Ti$_{3}$Mn$_{3}$CrP$_{6}$O$_{27}$ (P1, #1) by ML-r²SCAN+U (remark: without LO-TO splitting) -> highest Γ-point phonon frequency 1205 cm⁻¹
BaAgGa2O5 (Pmma) by ML-r²SCAN+U -> hole eff. mass 5.9 m_e
Ba$_{3}$Sb$_{2}$O$_{6}$ (P$\bar{1}$, #2) by ML-r²SCAN (remark: without LO-TO splitting) -> highest Γ-point phonon frequency 702 cm⁻¹
AgHgBSe$_{3}$ (C222$_{1}$, #20) by ML-r²SCAN+rVV10 -> estimated band gap 0.75 eV